Within ML-HSE06, LaRhGeO [P4/nmm] is found to have an estimated band-gap energy of 0.00 eV.